Surrogate-model predictions

| Crystal | Symmetry | Case | Method | Result |
|---|---|---|---|---|
| monoclinic ZrO$_{2}$ | - | complex formed by an Al-for-Zr substitution and a C-for-Zr substitution | ML-estimated HSE06 | binding energy E$_{b}$ for neutral defects (energy cost of separating the pair) 0.98 eV |
| Ge | - | complex formed by Cr in an interstitial position and H in an interstitial position | estimated HSE06 | binding energy E$_{b}$ for Cr$_\text{i}^{•}$ + H$_\text{i}$′ ⇌ (Cr$_\text{i}$–H$_\text{i}$)$^{×}$ (energy cost of separating the pair) 1.43 eV |
| theta-Al$_{2}$O$_{3}$ | - | complex formed by a Li-for-Al substitution and a Na-for-Al substitution | ML-estimated HSE06 | binding energy E$_{b}$ for Li$_\text{Al}^{•}$ + Na$_\text{Al}^{×}$ ⇌ (Li$_\text{Al}$–Na$_\text{Al}$)$^{•}$ (energy cost of separating the pair) 1.66 eV |
| ordered Hf$_{0.5}$Zr$_{0.5}$O$_{2}$ | No. 7 | complex formed by a Be-for-Hf substitution and a Hf vacancy defect, ordered alloy phase | ML-predicted HSE06 | binding energy E$_{b}$ for Be$_\text{Hf}$′′ + Vac$_\text{Hf}$′′ ⇌ (Be$_\text{Hf}$–Vac$_\text{Hf}$)′′′′ (energy cost of separating the pair) 0.53 eV |
| bixbyite In$_{2}$O$_{3}$ | - | complex formed by a B-for-In substitution and a Ta-for-In substitution | ML-predicted HSE06 | binding energy E$_{b}$ for neutral defects (energy cost of separating the pair) 0.39 eV |
| wurtzite GaN | P63mc | Zr on Ga's site next to interstitial Na | ML-predicted HSE06 | binding energy E$_{b}$ for n-type limit, E$_{F}$ = E$_{c}$ (energy cost of separating the pair) -0.36 eV |
| monoclinic HfO2 | P21/c | La on Hf's site next to Na on Hf's site | estimated HSE06 | binding energy E$_{b}$ for La$_\text{Hf}$′ + Na$_\text{Hf}$′′′ ⇌ (La$_\text{Hf}$–Na$_\text{Hf}$)′′′′ (energy cost of separating the pair) -0.39 eV |
| zinc-blende ZnS | F-43m | interstitial Co next to interstitial H | surrogate HSE06 | binding energy E$_{b}$ for Co$_\text{i}^{•}$ + H$_\text{i}$′ ⇌ (Co$_\text{i}$–H$_\text{i}$)$^{×}$ (energy cost of separating the pair) 1.09 eV |